Estimates for ideal, clean interfaces

crystal & method & remark & work of separation (WoS) [J m⁻²] \\
\hline
R-3m B13C2(0001) on P63mc AlN(11-20) & ML-r2SCAN+rVV10 & this method failed a lab check: work of separation & 3.36 \\
cubic GeTe (110)/ZnAl₂Te₄ (100) & ML-r2SCAN+rVV10 & - & 0.26 \\
Y₂C (0001)/Ru (0001) & ML-r2SCAN+rVV10 & - & 3.65 \\
P4/n SrBr2(001) on P4/nmm BaHfN2(001) & ML-r2SCAN+rVV10 & - & 0.31 \\